Surrogate-model predictions

When Ar migration by the interstitial mechanism in HfZrO4 (space group Pc) (ordered ferroelectric, charge 0) is calculated with estimated r²SCAN, the migration barrier is 1.5 eV.